Rough figures, taken from calculations and perturbed at random.

With approximate r²SCAN, the vacancy formation energy (VFE) for vacancy-mediated Zr diffusion on the Rh sublattice in Rh is about 2.16 eV.
The predicted vacancy formation energy (VFE) for vacancy-mediated Re diffusion on the Cu sublattice in Cu (remark: The lowest form has the vacancy as far from the guest as the definition allows, so they may repel, and be kept together only by the definition), using approximate r²SCAN, is 1.41 eV.
With exchange and correlation described by approximate r²SCAN, the vacancy formation energy (VFE) for vacancy-mediated In diffusion on the Au sublattice in Au is 0.17 eV.
According to approximate r²SCAN, the vacancy formation energy (VFE) for vacancy-mediated Al diffusion on the Rh sublattice in Rh equals 1.84 eV.
According to approximate r²SCAN, the vacancy formation energy (VFE) for Si migration by the vacancy mechanism in Au (Fm-3m, fcc, on Au's site, paired with a vacancy of Au) equals 0.84 eV.
